Q: What does an ML model of a dielectric-dependent hybrid with spin–orbit coupling give for β-(InₓGa₁₋ₓ)₂O₃ (x = 0.125)/β-AlGaO₃, (−201) orientation, at the in-plane lattice constant of β-Al₀.₅In₀.₂₅Ga₁.₂₅O₃ (remark: this method failed a lab check)?
A: The valence band lineup (first layer measured from the second layer) is 0.27 eV.

Q: What does an ML model of a dielectric-dependent hybrid with spin–orbit coupling give for β-Al₁.₂₅In₀.₂₅Ga₀.₅O₃/β-Al₀.₇₅In₀.₅Ga₀.₇₅O₃, (010) orientation, at the in-plane lattice constant of β-Al₀.₅In₀.₅GaO₃ (remark: this method failed a lab check)?
A: The valence band lineup (first layer measured from the second layer) is -0.14 eV.